Every entry in this file is a machine-learned estimate of what the listed functional would return, not a calculated or measured result. Some random noise has been added.

Checked the ML-predicted hybrid DFT (HSE06) pair binding energy (neutral defects, positive if bound) for Sb on P's site next to interstitial Cu in zinc-blende GaP (F-43m) and got about 0.2 eV.
According to ML-predicted hybrid DFT (HSE06), the pairing energy (neutral pair from neutral constituents, positive means attraction) for the F<sub>O</sub>–S<sub>O</sub> pair in zircon (ZrSiO<sub>4</sub>) equals about 0.2 eV.
The table lists the ML-predicted r²SCAN+rVV10 film-substrate work of separation (including relaxation, with the impurity remaining on the surface where it is more stable) for the interface between aluminum(111) and vanadium monoboride (101) containing 2.2 N atoms per square nanometre (remark: this method has passed no lab check, and failed one on pairs that react) as 3.0 J/m².
For reference, the ML-predicted r²SCAN+rVV10 impurity-modified work of separation for an interface holding 1.2e15 atoms/cm² of P between rhodium(111) and potassium tantalate (110) (remark: this method failed a lab check: a work of adhesion's change between two substrates) is 0.78 J/m².
Here the segregation energy (dopant energy at the best interface site minus that inside the semiconductor) for C on a host lattice site at the interface of Er₃Si₅ on silicon(110) (remark: an idealized interface) is given by ML-predicted DFT (r2SCAN) as -0.8 eV.
Property: pairing energy for neutral pair from neutral constituents (positive if bound); system: interstitial Co next to interstitial Hf in diamond cubic Si (Fd-3m); ML-predicted hybrid DFT (HSE06) value: 1.73 eV.
As for substitutional vanadium complexed with substitutional titanium in Si, the association energy (neutral pair from neutral constituents, positive means attraction) with ML-predicted hybrid DFT (HSE06) comes out at 1.49 eV.
ML-predicted hybrid DFT (HSE06) sequential binding energy (energy with which the preformed neutral cluster holds one further neutral interstitial) for one Zr atom in an interstitial position held at a monovacancy with two Se substituted in its first shell in Si-I: 2.6 eV.
According to ML-predicted hybrid DFT (HSE06), the incremental binding energy (separate cluster and interstitial minus the combined complex, all neutral) for α-germanium containing H at an interstitial site attached to the Be3V complex equals 2.31 eV.
We report the ML-predicted hybrid DFT (HSE06) interstitial trapping energy (energy before capture minus energy after, neutral charge states throughout) for the dopant-decorated vacancy P4V in Ge with a single Au interstitial attached as 4.1 eV.
The ML-predicted hybrid DFT (HSE06) pair binding energy (neutral pair from neutral constituents, > 0 is attractive) for hydrogen at an interstitial site paired with substitutional manganese in α-germanium is 1.9 eV.
For Mo on the W sublattice and substitutional Se on the S site on neighbouring sites in single-layer tungsten disulfide, the ML-predicted hybrid DFT (HSE06) neutral-state binding energy is 0.62 eV.
For the interface between sodium(110) and tetragonal zirconia-type zirconia(101) containing 5.3 atoms/nm² of B (remark: not checked against measurements), the ML-predicted DFT (r2SCAN) relaxed separation energy per unit area is about 1.1 J/m².
In this work, the relaxed work of separation (cost per unit area of detaching the film, with the impurity on the more favourable face) for an interface holding 2.9 atoms of S per square nanometre between ruthenium(0001) and niobium carbide (001) (remark: this method has passed no lab check, and failed one on pairs that react) at the ML-predicted r²SCAN+rVV10 level is about 1.76 J/m².
According to ML-predicted DFT (r2SCAN), the minimum segregation energy (interface minus semiconductor interior, at the most favourable site) for an interstitial Au atom at the interface of nickel disilicide (fluorite type) on germanium(001) (remark: an idealized interface) equals -2.2 eV.
We consider potassium bromide (110) covered first with B impurities at 5.0e14 cm⁻² and then with beryllium(0001) (remark: not checked against measurements), for which the ML-predicted DFT (r2SCAN) relaxed separation energy per unit area is 0.24 J/m².
ML-predicted hybrid DFT (HSE06) predicts the E$_{bind}$ (neutral pair from neutral constituents, energy released on pairing) for a pair made of the B interstitial and the Cr interstitial (B$_\text{i}$–Cr$_\text{i}$) in quartz (SiO$_{2}$) (P3$_{2}$21) to be 2.8 eV.
